Please note that all values here are machine-learned estimates of the indicated method's results, not actual calculations or measurements. Some random noise has been added.

What does surrogate DFT-HSE06 give for the binding energy (positive if they attract) (between neutral defects) of a complex of a Li dopant on a Be site and an As dopant on an O site (Li_Be–As_O) in bromellite (BeO)? about 2.2 eV.
Checked the surrogate DFT-HSE06 pairing energy (energy released on pairing) for neutral defects for a Cr–C defect pair (Cr_Si–C_Ge) in zinc-blende SiGe (ordered arrangement of the alloy atoms) and got about 1.2 eV.
With exchange and correlation described by surrogate DFT-r2SCAN, the solute segregation energy (energy with the dopant at its preferred interface site less that with it in the semiconductor) for the Al interstitial in the interfacial region of NiGe/Si (100) (remark: an idealized interface) is -3.3 eV.
What does surrogate DFT-HSE06 give for the pairing energy (neutral defects, energy released on pairing) of the Au–vacancy complex (Au_Sn–V_O) in rutile tin dioxide? 3.13 eV.
Here the binding energy (positive if they attract) (between neutral defects) for the ruthenium-selenium pair ($\mathrm{Ru_{Ti}}$–$\mathrm{Se_{O}}$) in anatase (TiO$_{2}$) is given by surrogate DFT-HSE06 as 0.9 eV.
For the interface between TiAl (101) and Ti-terminated Ti₅Si₃ (0001) (Mn5Si3 type) containing 3.1 atoms/nm² of N (remark: not checked against measurements), the surrogate DFT-r2SCAN relaxed work of separation (impurity left on the energetically preferred surface) is about 2.34 J/m^2.
If you need the E_bind (energy cost of separating the pair) for neutral pair from neutral constituents for the (Al_{B} + H_{As}) complex in zinc blende BAs, surrogate DFT-HSE06 gives about 1.8 eV.
Using surrogate DFT-HSE06, we find that the association energy (> 0 is attractive) for neutral pair from neutral constituents for the Cr(Ge)–O(Ge) center in zincblende SiGe (ordered alloy structure) is 1.2 eV.
Note that the surrogate DFT-HSE06 binding energy (positive if they attract) (between neutral defects) for the C_i–La_Zn center in zinc oxide is 1.3 eV.
Question: For As on a host lattice site at an interface site in the Au/Si (110) stack (remark: an idealized interface), what is the interfacial segregation energy (energy at the preferred interface site, taking the semiconductor interior as zero) in surrogate DFT-r2SCAN? Answer: -0.9 eV.
[surrogate r2SCAN+rVV10] The relaxed work of separation for the TiN (001)/C-terminated W₂C (110) (ζ-Fe2N type) junction incorporating F at a dose of 7.5e14 cm^-2 (remark: this method has passed no lab check, and failed one on pairs that react) is 1.37 J/m^2.
Checked the surrogate r2SCAN+rVV10 relaxed work of separation (impurity left on the energetically preferred surface) for the TiN (001)/TiB (210) (FeB type) boundary decorated with 10.2 atoms of S per square nanometre (remark: this method has passed no lab check, and failed one on pairs that react) and got about 1.0 J/m^2.
For reference, the surrogate r2SCAN+rVV10 relaxed separation work (lower of the values for leaving the impurity on the film or on the substrate) for the V (110)/NiSi₂ (110) (fluorite type) stack with Ti at an areal density of 2.4 nm^-2 between the layers (remark: this method has passed no lab check, and failed one on pairs that react) is 3.9 J/m^2.
In the surrogate DFT-r2SCAN description of Cu (111) on IrO₂ (101) (rutile type) with 8.2 Cl atoms per square nanometre trapped beneath the film (remark: not checked against measurements), the interfacial work of separation is about 0.3 J/m^2.
